According to ML-r²SCAN, YZr4Ru5 (P4/mmm) has a plasma frequency of 4.51 eV.
According to ML-r²SCAN, Gd2Co15Si14 (R3c, no. 161) has a plasma frequency of 1.72 eV.
At the ML-r²SCAN level, Ti2SiNi2SnPt2 (P4/mmm, no. 123) shows a plasma frequency of 2.98 eV.
According to ML-r²SCAN, La11Sc4In9 (Cmmm) has a plasma frequency of 1.77 eV.
At the ML-r²SCAN level, HfGaAl2 (P4/mmm, no. 123) shows a plasma frequency of 7.30 eV.
At the ML-r²SCAN level, Nb9Al2Te (R32) shows a plasma frequency of 3.11 eV.
At the ML-r²SCAN level, Hf7Al7Fe13CoPt8 (I4mm, no. 107) shows a plasma frequency of 2.45 eV.
At the ML-r²SCAN level, La2Mg5 (Ibam, no. 72) shows a plasma frequency of 2.38 eV.
According to ML-r²SCAN, La4RuPd2 (C2/m, no. 12) has a plasma frequency of 2.89 eV.
At the ML-r²SCAN level, LaIrAuSn2 (P2_1/m, no. 11) shows a plasma frequency of 4.28 eV.
At the ML-r2SCAN+rVV10 level, CuNiGe8 (P-3, no. 147) shows a plasma frequency of 4.41 eV.
According to ML-r²SCAN, SrNiCuSi (P-6m2) has a plasma frequency of 5.22 eV.
According to ML-r²SCAN, PaNi2O2 (P4/nmm, no. 129) has a plasma frequency of 3.02 eV.
According to ML-r²SCAN, Sc3Al3Ga10Pd12 (Immm, no. 71) has a plasma frequency of 3.65 eV.
At the ML-r²SCAN level, MoMn2P (Cmcm, no. 63) shows a plasma frequency of 2.35 eV.
At the ML-r2SCAN+rVV10 level, La4Ge2BiSe (P2/m, no. 10) shows a plasma frequency of 2.35 eV.
According to ML-r2SCAN+rVV10, TaRh2Cu (I41md) has a plasma frequency of 3.56 eV.
At the ML-r²SCAN level, Mg8Ir2Sn (Immm) shows a plasma frequency of 4.17 eV.
According to ML-r²SCAN, Sc2MoC3 (Pbam, no. 55) has a plasma frequency of 3.07 eV.
At the ML-r²SCAN level, Ta7Ti8NbSb8W8 (Imm2, no. 44) shows a plasma frequency of 2.27 eV.
At the ML-r²SCAN level, Ba2LaPtO6 (Fm-3m, no. 225) shows a plasma frequency of 1.50 eV.
At the ML-r²SCAN level, FeRu4CuGa2 (P4/mmm, no. 123) shows a plasma frequency of 3.91 eV.
At the ML-r²SCAN level, Ba3LaAu4 (Im-3m, no. 229) shows a plasma frequency of 4.55 eV.
At the ML-r²SCAN level, AuSi2Sb3 (Cc, no. 9) shows a plasma frequency of 1.90 eV.